# Machine-learning estimates (not simulated directly)

tetragonal ThOS (001)/cubic Th (100), lattice match 2; ML-r²SCAN+rVV10 (remark: this method failed a lab check); ideal work of separation (W_sep): 1.7 J/m²
rhombohedral MoB2 (01-12)/cubic InP (100); ML-r²SCAN+rVV10 (remark: this method failed a lab check); ideal work of separation (W_sep): 2.6 J/m²
I-42d MgGeAs2(110) on Pm-3m Sr3SnO(110); ML-r²SCAN+rVV10 (remark: this method failed a lab check); ideal work of separation (W_sep): 1.1 J/m²
tetragonal AlInP2 (112) [zincblende (110)]/tetragonal Mg2NF (001); ML-r²SCAN+rVV10 (remark: this method failed a lab check); ideal work of separation (W_sep): 0.8 J/m²
tetragonal AgInSe2 (110)/cubic Y2O3 (110); ML-r²SCAN+rVV10 (remark: this method failed a lab check); ideal work of separation (W_sep): 0.9 J/m²
P63/mcm Zr5Ge3(10-10) on R-3m LaCuO2(01-12); ML-r²SCAN+rVV10 (remark: this method failed a lab check); ideal work of separation (W_sep): 2.2 J/m²
cubic SrO (100)/rhombohedral Fe2O3 (0001); ML-r²SCAN+rVV10 (remark: this method failed a lab check); ideal work of separation (W_sep): 1.7 J/m²
P3121 Te(10-10) on Pm-3m BaSnO3(110); ML-r²SCAN+rVV10 (remark: this method failed a lab check); ideal work of separation (W_sep): 0.5 J/m²